Approximate values from a learned model for materials that may not exist (not simulated directly).

When cadmium hafnium oxide (Cd9HfO11) [#4] is calculated with ML-r2SCAN and r2SCAN+rVV10, the low-frequency dielectric constant is 14.3.

When Gd3ScO6 [C2221] is calculated with ML-r2SCAN meta-GGA, the low-frequency dielectric constant is 16.8.

When Mg10Te2Mo3Ir2W3O30 [#160] is calculated with ML-r2SCAN+U and HSE06, the low-frequency dielectric constant is 13.0.

We ran ML-r2SCANh on LiOH [#129] and found that its low-frequency dielectric constant is 5.04.

We ran ML-r2SCAN+U and HSE06 on BaCaScRuO6 [R-3m] and found that its low-frequency dielectric constant is 34.2.

We ran ML-r2SCAN meta-GGA on calcium tantalum niobium oxide (CaTa3NbO11) [#182] and found that its low-frequency dielectric constant is 46.8.

When PbSnBr4 [C2/m] is calculated with ML-r2SCAN and r2SCAN+rVV10, the low-frequency dielectric constant is 23.1.

We ran ML-HSE06 hybrid DFT on Al2B7C8N3 [Amm2] and found that its low-frequency dielectric constant is 7.8.

When Sr2HfSiO6 [#225] is calculated with ML-r2SCAN meta-GGA, the low-frequency dielectric constant is 22.9.

When NiSi2O5 [P2/c] is calculated with ML-r2SCAN+U and HSE06, the low-frequency dielectric constant is 5.27.

When lithium zinc niobium oxide (LiZnNbO4) [#95] is calculated with ML-r2SCAN meta-GGA, the low-frequency dielectric constant is 17.1.

When ZnFe2S4 [I-42m] is calculated with ML-r2SCAN and r2SCAN+rVV10, the low-frequency dielectric constant is 10.9.